Values estimated by a neural network for materials that may not exist:

Ba(OH)Br (space group Pnma), Br vacancy by ML-r²SCAN with HSE06 band edges (remark: further charges may be stable) => acceptor level (-1/0) above E_v 5.4 eV
Mg2VHgSe3S (space group Cm), selenium antisite on the mercury site (Se_Hg) by ML-HSE06 hybrid DFT (remark: further charges may be stable) => acceptor level (-1/0) above E_v 1.2 eV
K2HgTiTe4 (space group I-42m), titanium vacancy (V_Ti) by ML-HSE06 hybrid DFT (remark: further charges may be stable) => acceptor level (-1/0) above E_v 1.0 eV
SiC (space group P63mc), Ga on Si's site by ML-r²SCAN with HSE06 band edges (remark: further charges may be stable) => acceptor level (-1/0) above E_v 0.3 eV
BaRa2GaO4F (space group P-1), fluorine vacancy (V_F) by ML-r²SCAN with HSE06 band edges (remark: further charges may be stable) => acceptor level (-1/0) above E_v 4.6 eV
SnGeS3 (space group Pnma), fluorine-for-sulfur substitution (F_S) by ML-HSE06 hybrid DFT (remark: further charges may be stable) => acceptor level (-1/0) above E_v 1.1 eV
Sr2Ge (distrontium germanide) (space group Pnma), strontium vacancy (V_Sr) by ML-HSE06 hybrid DFT (remark: further charges may be stable) => acceptor level (-1/0) above E_v 0.0 eV
Mg2P3 (space group C2/m), Ge on P's site by ML-r²SCAN with HSE06 band edges (remark: further charges may be stable) => acceptor level (-1/0) above E_v 0.3 eV
BaMg3ZrN4 (space group I41/a), silicon-for-nitrogen substitution (Si_N) by ML-HSE06 hybrid DFT (remark: further charges may be stable) => acceptor level (-1/0) above E_v 1.9 eV
PtP2 (space group Pa-3), Si on P's site by ML-HSE06 hybrid DFT (remark: further charges may be stable) => acceptor level (-1/0) above E_v 0.0 eV
HfSe2 (space group P63/mmc), Y on Hf's site by ML-r²SCAN+rVV10 with HSE06 band edges (remark: further charges may be stable) => acceptor level (-1/0) above E_v 0.0 eV
Cu5Pd2O9 (space group P321), hydrogen interstitial (H_i) by ML-r²SCAN with HSE06 band edges (remark: further charges may be stable) => acceptor level (-1/0) above E_v 1.8 eV
RbTlCr2O8 (space group P-3), boron-for-oxygen substitution (B_O) by ML-r²SCAN with HSE06 band edges (remark: further charges may be stable) => acceptor level (-1/0) above E_v 3.0 eV
Mo2SeS3 (space group P3m1), As on Se's site by ML-r²SCAN+rVV10 with HSE06 band edges (remark: further charges may be stable) => acceptor level (-1/0) above E_v 0.1 eV
CsAs4 (space group P41212), carbon-for-arsenic substitution (C_As) by ML-r²SCAN with HSE06 band edges (remark: further charges may be stable) => acceptor level (-1/0) above E_v 0.7 eV
Zn3P2S8 (space group P-3m1), nitrogen-for-sulfur substitution (N_S) by ML-r²SCAN+rVV10 with HSE06 band edges (remark: further charges may be stable) => acceptor level (-1/0) above E_v 0.7 eV
Ta(BO3)(TeO3) (space group P31c), N on O's site by ML-HSE06 hybrid DFT (remark: further charges may be stable) => acceptor level (-1/0) above E_v 1.5 eV
GaS (gallium monosulfide) (space group P-6m2), phosphorus-for-sulfur substitution (P_S) by ML-r²SCAN+rVV10 with HSE06 band edges (remark: further charges may be stable) => acceptor level (-1/0) above E_v 0.5 eV
RhAs2 (space group P21/c), Sn on As's site by ML-r²SCAN with HSE06 band edges (remark: further charges may be stable) => acceptor level (-1/0) above E_v 0.0 eV
Cu3VS4 (space group P-43m), O on S's site by ML-r²SCAN with HSE06 band edges (remark: further charges may be stable) => acceptor level (-1/0) above E_v 2.0 eV
LiCuO (space group I4/mmm), hydrogen interstitial (H_i) by ML-DD-RSH-CAM (remark: further charges may be stable) => acceptor level (-1/0) above E_v 2.3 eV
Ba8Bi4Sc3GaO24 (space group Pm-3m), zirconium-for-scandium substitution (Zr_Sc) by ML-HSE06 hybrid DFT (remark: further charges may be stable) => acceptor level (-1/0) above E_v 2.5 eV
Ga7ScP8 (space group F-43m), magnesium-for-gallium substitution (Mg_Ga) by ML-r²SCAN+rVV10 with HSE06 band edges (remark: further charges may be stable) => acceptor level (-1/0) above E_v 0.1 eV
PrInO3 (space group Pnma), Mg on In's site by ML-HSE06 hybrid DFT (remark: further charges may be stable; 4f levels left out) => acceptor level (-1/0) above E_v 0.4 eV